Calculated results with some random noise added

4H-SiC [No. 186], As substituting for Si adjacent to a C vacancy; approximate DFT-HSE06; association energy for As_Si^• + V_C^• -> (As_Si-V_C)^•• (positive means attraction) 0.51 eV